Machine-learning estimates, not calculations

{"compound": "Cu2O", "space_group": "Pn-3m", "system": "Br interstitial migration, cuprite, -1 charge state", "method": "estimated HSE", "migration barrier [eV]": 0.27}
{"compound": "Ga2O3", "space_group": "C2/m", "system": "Mo interstitial migration, β-phase, +3 charge state", "method": "ML-estimated r²SCAN", "migration barrier [eV]": 1.47}
{"compound": "ZnO", "space_group": "P63mc", "system": "N migration by the interstitial mechanism, wurtzite, charge -1", "method": "surrogate r²SCAN", "migration barrier [eV]": 1.58}
{"compound": "SiC", "space_group": "P63mc", "system": "V_Si-mediated Ru_Si diffusion, 4H, +2 charge state", "method": "ML-estimated HSE", "migration barrier [eV]": 5.79}
{"compound": "WS2", "space_group": "P63/mmc", "system": "As migration by the interstitial mechanism, bulk 2H, charge +3", "method": "surrogate r²SCAN", "migration barrier [eV]": 1.36}
{"compound": "ZrO2", "space_group": "P42/nmc", "system": "K interstitial migration, tetragonal, +1 charge state", "method": "ML-estimated r²SCAN", "migration barrier [eV]": 1.42}
{"compound": "BN", "space_group": "F-43m", "system": "Pd interstitial migration, zinc-blende, +2 charge state", "method": "ML-HSE", "migration barrier [eV]": 1.96}
{"compound": "MoS2", "space_group": "P63/mmc", "system": "Sb interstitial migration, bulk 2H, +1 charge state", "method": "ML-estimated r²SCAN", "migration barrier [eV]": 0.84}
{"compound": "SnO2", "space_group": "P42/mnm", "system": "V_Sn-mediated Y_Sn diffusion, rutile, -5 charge state", "method": "ML-predicted r²SCAN", "migration barrier [eV]": 2.81}
{"compound": "Nb", "space_group": "Im-3m", "system": "Mg migration by the vacancy mechanism, bcc, on Nb's site, paired with a vacancy of Nb", "method": "ML-r²SCAN", "migration barrier [eV]": 0.92}
{"compound": "LaAlO3", "space_group": "R-3c", "system": "Pt interstitial migration, rhombohedral, neutral", "method": "ML-HSE", "migration barrier [eV]": 1.41}
{"compound": "GeO2", "space_group": "P42/mnm", "system": "S interstitial migration, rutile, +2 charge state", "method": "ML-estimated HSE", "migration barrier [eV]": 1.5}
{"compound": "ordered In0.5Ga0.5As", "space_group": "P-4m2", "system": "Cd interstitial migration, ordered zinc-blende, neutral", "method": "surrogate HSE", "migration barrier [eV]": 0.55}
{"compound": "YOF", "space_group": "R-3m", "system": "Ta interstitial migration, rhombohedral, +2 charge state", "method": "surrogate r²SCAN", "migration barrier [eV]": 2.04}
{"compound": "CdTe", "system": "Si interstitial migration, neutral", "method": "surrogate HSE", "migration barrier [eV]": 0.57}
{"compound": "WSe2", "space_group": "P63/mmc", "system": "Sb interstitial migration, bulk 2H, -1 charge state", "method": "ML-predicted r²SCAN", "migration barrier [eV]": 1.13}
{"compound": "Al2O3", "space_group": "R-3c", "system": "Re interstitial migration, corundum, neutral", "method": "estimated HSE", "migration barrier [eV]": 2.28}
{"compound": "AlAs", "system": "V_As-mediated Cl_As diffusion, +1 charge state", "method": "estimated r²SCAN", "migration barrier [eV]": 2.58}
{"compound": "TaC", "space_group": "Fm-3m", "system": "V_Ta-mediated Nb_Ta diffusion, rock-salt", "method": "ML-estimated r²SCAN", "migration barrier [eV]": 5.1}
{"compound": "LiTaO3", "space_group": "R3c", "system": "V_O-mediated As_O diffusion, rhombohedral, -1 charge state", "method": "estimated r²SCAN", "migration barrier [eV]": 3.58}
{"compound": "SnO", "space_group": "P4/nmm", "system": "Mg interstitial migration, tetragonal, +2 charge state", "method": "ML-estimated HSE", "migration barrier [eV]": 0.65}
{"compound": "ZnS", "space_group": "F-43m", "system": "V_Zn-mediated Zr_Zn diffusion, zinc-blende, -1 charge state", "method": "ML-predicted r²SCAN", "migration barrier [eV]": 1.6}
{"compound": "InP", "system": "N interstitial migration, -1 charge state", "method": "ML-r²SCAN", "migration barrier [eV]": 1.59}
{"compound": "Ge", "space_group": "Fd-3m", "system": "Re migration by the interstitial mechanism, diamond-cubic, charge 0", "method": "ML-r²SCAN", "migration barrier [eV]": 0.9}
{"compound": "NiSi2", "space_group": "Fm-3m", "system": "V_Ni-mediated Sc_Ni diffusion, fluorite-type", "method": "surrogate r²SCAN", "migration barrier [eV]": 3.35}
{"compound": "HfSiO4", "space_group": "I41/amd", "system": "Se interstitial migration, zircon-type, neutral", "method": "estimated r²SCAN", "migration barrier [eV]": 0.41}
{"compound": "Y2O3", "space_group": "Ia-3", "system": "V_Y-mediated Na_Y diffusion, bixbyite, -5 charge state", "method": "ML-r²SCAN", "migration barrier [eV]": 2.3}
{"compound": "Y3Al5O12", "space_group": "Ia-3d", "system": "Sn interstitial migration, garnet, +4 charge state", "method": "surrogate r²SCAN", "migration barrier [eV]": 1.62}
{"compound": "CaF2", "space_group": "Fm-3m", "system": "Ni migration by the vacancy mechanism, fluorite-type, on Ca's site, paired with a vacancy of Ca, charge -1", "method": "ML-estimated r²SCAN", "migration barrier [eV]": 2.15}
{"compound": "Rh", "space_group": "Fm-3m", "system": "Rh-vacancy-assisted migration of Rh-site Cl, fcc", "method": "ML-estimated r²SCAN", "migration barrier [eV]": 1.25}
{"compound": "TiSi2", "space_group": "Fddd", "system": "V_Si-mediated Re_Si diffusion, C54", "method": "ML-r²SCAN", "migration barrier [eV]": 2.06}
{"compound": "GaN", "space_group": "P63mc", "system": "As migration by the interstitial mechanism, wurtzite, charge +5", "method": "surrogate r²SCAN", "migration barrier [eV]": 2.1}